About these data: all values are estimated by a machine-learned model of the named method and are neither calculated nor measured. Some random noise has been added.

For a system consisting of a layer of Pd(111) on a substrate of BeO(10-10) (wurtzite structure) with a sheet density of 1.1e15 H atoms per cm² sandwiched between them (remark: this method failed a lab check: a work of adhesion's change between two substrates), the estimated r2SCAN+rVV10 separation energy per unit area (after relaxation, impurity kept on the side that minimizes the energy) is 0.6 J m-2.
Density functional theory with estimated r2SCAN+rVV10 puts the impurity-modified work of separation for the In(101)/ZrO2(111) (baddeleyite structure) stack with a sheet density of 3.4e14 N atoms per cm² between the layers (remark: this method failed a lab check: a work of adhesion's change between two substrates) at 0.8 J m-2.
The predicted interfacial work of separation for the NiAl(110)/Ta-terminated Ta2B(001) (CuAl2 structure) interface after the addition of 7.5 atoms/nm² of C (remark: this method has passed no lab check, and failed one on pairs that react), using estimated r2SCAN+rVV10, is 3.14 J m-2.
Here the work of adhesion (energy per area to part the interface into relaxed surfaces, leaving the impurity where the energy is lower) for the TiN(001)/NbB(010) (CrB structure) junction incorporating 2.4 atoms of Zr per square nanometre (remark: this method has passed no lab check, and failed one on pairs that react) is given by estimated r2SCAN+rVV10 as 1.1 J m-2.
Estimated r²SCAN | the Ir(111)/KCl(001) (rock salt structure) stack with O at 0.80 monolayer coverage between the layers (remark: not checked against measurements) | work of separation | 0.2 J m-2
For the relaxed work of adhesion of Ag(111) on Hf-terminated HfB2(0001) (aluminium diboride structure) with 13.5 atoms of C per square nanometre between them (remark: not checked against measurements), estimated r²SCAN yields about 1.0 J m-2.
At the estimated r²SCAN level, the film-substrate work of separation (including relaxation, with the impurity remaining on the surface where it is more stable) for the Au(111)/HfN(110) (rock salt structure) boundary decorated with Cl at a coverage of 0.50 ML (remark: not checked against measurements) is about 0.13 J m-2.
